{"formula": "Ag3VS4", "sg": "P-43m", "xc": "ML-HSE", "electronic dielectric constant": 4.80}
{"formula": "CaTiO4", "sg": "P1", "xc": "ML-r²SCAN", "electronic dielectric constant": 4.16}